Approximate values: calculated results with some random noise added.

The approximate DFT-r2SCAN result for the impurity energy at the interface relative to the Si interior of Se incorporated on Ge or Si sites at the boundary between the Si0.5Ge0.5 layer and the underlying Si(110) (at a coverage of 0.6 × 10¹⁴ atoms cm⁻²) (remark: the alloy is an ordered stand-in) is about -0.1 eV.
Result for interstitial Cl at the In0.5Ga0.5As/InP(001) interface (at a coverage of 1.43 × 10¹⁴ atoms cm⁻²) (remark: a nearly equal site gives another shift), approximate DFT-r2SCAN level, interfacial segregation energy relative to bulk In0.5Ga0.5As: about 0.11 eV.
With the approximate DFT-HSE06 functional, the interfacial segregation energy relative to bulk GaAs for Se substituting for As or P at the In0.5Ga0.5P/GaAs(001) interface (at a coverage of 1.56 × 10¹⁴ atoms cm⁻²) works out to about 0.0 eV.
The approximate DFT-HSE06 impurity energy at the interface relative to the Si interior for In in place of Ge or Si at the interface of Ge on Si(111) (1.95×10¹⁴ per cm²) is -0.5 eV.
Within the approximate DFT-r2SCAN approximation, the impurity energy at the interface relative to the Si interior for Tl incorporated on Ge or Si sites at the boundary between the Si0.75Ge0.25 layer and the underlying Si(001) (at a coverage of 0.84 × 10¹⁴ atoms cm⁻²) (remark: the alloy is an ordered stand-in) takes the value about -0.06 eV.
Based on approximate DFT-r2SCAN, the interfacial segregation energy relative to bulk Si0.5Ge0.5 for Te incorporated on Ge or Si sites at the boundary between the Si0.5Ge0.5 layer and the underlying Si(001) (at a coverage of 1.69 × 10¹⁴ atoms cm⁻²) (remark: the alloy is an ordered stand-in) is estimated at about -0.2 eV.
The value we adopt for the approximate DFT-r2SCAN impurity energy at the interface relative to the Ge interior of the GaAs/Ge(001) heterojunction with S replacing an interfacial Ge atom (at a coverage of 0.78 × 10¹⁴ atoms cm⁻²) is about -0.8 eV.
According to approximate DFT-HSE06, the impurity energy at the interface relative to the Ge interior for Li as an interstitial at the interface of Ge on Si(111) (1.95×10¹⁴ per cm²) equals about -0.13 eV.
